Estimates from a network trained on simulations for real and hypothetical materials:

Task: estimate the ML-r2SCAN result for ThAg2 (I4/mmm).
Answer: imaginary part of the interband dielectric function at 2 eV 22

Task: estimate the ML-r2SCAN result for SrAgZn2Al (Imm2).
Answer: imaginary part of the interband dielectric function at 2 eV 14

Task: estimate the ML-r2SCAN result for Ir6LaGeAs3 (P-6m2, #187).
Answer: imaginary part of the interband dielectric function at 2 eV 20

Task: estimate the ML-r2SCAN result for Ga5Cr3Sr2 (Ibam, #72).
Answer: imaginary part of the interband dielectric function at 2 eV 18

Q: What does ML-r2SCAN give for Au2CuBi (P21/m)?
A: The imaginary part of the interband dielectric function at 2 eV is 22.

Q: What does ML-r2SCAN give for Ta3MnSb4 (P3m1, #156)?
A: The imaginary part of the interband dielectric function at 2 eV is 18.

Task: estimate the ML-r2SCAN result for LaMn2Pt2AgIn3 (Pmm2).
Answer: imaginary part of the interband dielectric function at 2 eV 19

Q: What does ML-r2SCAN give for W3Zn (P-6)?
A: The imaginary part of the interband dielectric function at 2 eV is 27.

Task: estimate the ML-r2SCAN result for SnTa3O6 (P63/mcm).
Answer: imaginary part of the interband dielectric function at 2 eV 1.7

Task: estimate the ML-r2SCAN result for HfSiRh4Co2 (P4/mmm, #123).
Answer: imaginary part of the interband dielectric function at 2 eV 26

Q: What does ML-r2SCAN give for Os3Ge (Fm-3m)?
A: The imaginary part of the interband dielectric function at 2 eV is 35.

Q: What does ML-r2SCAN give for La3Ni8Ge (R3m)?
A: The imaginary part of the interband dielectric function at 2 eV is 24.

Task: estimate the ML-r2SCAN result for RaFe3Si2 (P21212).
Answer: imaginary part of the interband dielectric function at 2 eV 16

Task: estimate the ML-r2SCAN result for Ga7Sr3Si2 (R-3m, #166).
Answer: imaginary part of the interband dielectric function at 2 eV 22

Q: What does ML-r2SCAN give for Co2HfGa (P63/mmc)?
A: The imaginary part of the interband dielectric function at 2 eV is 20.

Q: What does ML-r2SCAN give for InAgNi (Cmcm, #63)?
A: The imaginary part of the interband dielectric function at 2 eV is 12.

Task: estimate the ML-r2SCAN result for Hg2Co3LaBaB2 (I4, #79).
Answer: imaginary part of the interband dielectric function at 2 eV 17

Q: What does ML-r2SCAN give for Ag2Ba3Ge (P-3m1, #164)?
A: The imaginary part of the interband dielectric function at 2 eV is 12.

Task: estimate the ML-r²SCAN+rVV10 result for Y4AsPTe2 (Aea2, #41).
Answer: imaginary part of the interband dielectric function at 2 eV 4.9

Task: estimate the ML-r2SCAN result for SnSrLi (P-6m2, #187).
Answer: imaginary part of the interband dielectric function at 2 eV 15

Task: estimate the ML-r2SCAN result for Ir3CoTc6 (P21/m, #11).
Answer: imaginary part of the interband dielectric function at 2 eV 44

Task: estimate the ML-r2SCAN result for Ru4Zn10Al3HfLa2 (P-42m, #111).
Answer: imaginary part of the interband dielectric function at 2 eV 22

Task: estimate the ML-r2SCAN result for Ni6TiGe6 (Immm, #71).
Answer: imaginary part of the interband dielectric function at 2 eV 19

Task: estimate the ML-r2SCAN result for SmLu7Ni8Au8 (C2).
Answer: imaginary part of the interband dielectric function at 2 eV 20